{"compound": "PbZr0.75Ti0.25O3/KNbO3 interface grown on PbSnO3(001)", "method": "an ML model of a dielectric-dependent hybrid + spin-orbit coupling", "remark": "this method failed a lab check", "valence band step from the second layer to the first layer [eV]": 0.62}
{"compound": "β-AlIn0.25Ga0.75O3/β-Al1.25In0.25Ga0.5O3 on β-In0.25Ga1.75O3(−201)", "method": "an ML model of a dielectric-dependent hybrid + spin-orbit coupling", "remark": "this method failed a lab check", "valence band step from the second layer to the first layer [eV]": 0.08}
{"compound": "PbZrO3/Ca0.5Pb0.5Sn0.5Ti0.5O3 interface grown on Sr0.5Ca0.5Zr0.25Ti0.75O3(001)", "method": "an ML model of a dielectric-dependent hybrid + spin-orbit coupling", "remark": "this method failed a lab check", "valence band step from the second layer to the first layer [eV]": -0.19}
{"compound": "SrHf0.5Ti0.5O3/LaAl0.5In0.5O3 on KSbO3(001)", "method": "an ML model of a dielectric-dependent hybrid + spin-orbit coupling", "remark": "this method failed a lab check", "valence band step from the second layer to the first layer [eV]": -0.04}
{"compound": "β-Al0.25Ga1.75O3/β-Al0.5In0.5GaO3 interface grown on β-Al0.75In0.5Ga0.75O3(−201)", "method": "an ML model of a dielectric-dependent hybrid + spin-orbit coupling", "remark": "this method failed a lab check", "valence band step from the second layer to the first layer [eV]": -0.30}
{"compound": "SrSn0.25Ti0.75O3/La0.5Bi0.5ScO3 on La0.5Bi0.5Al0.5Sc0.5O3(001)", "method": "an ML model of a dielectric-dependent hybrid + spin-orbit coupling", "remark": "this method failed a lab check", "valence band step from the second layer to the first layer [eV]": -1.02}
{"compound": "BiAl0.75Sc0.25O3/Sr0.5Pb0.5TiO3 interface grown on LaGaO3(001)", "method": "an ML model of a dielectric-dependent hybrid + spin-orbit coupling", "remark": "this method failed a lab check", "valence band step from the second layer to the first layer [eV]": -0.43}
{"compound": "AgNbO3/BiGaO3 interface grown on BaTiO3(001)", "method": "an ML model of a dielectric-dependent hybrid + spin-orbit coupling", "remark": "this method failed a lab check", "valence band step from the second layer to the first layer [eV]": -0.08}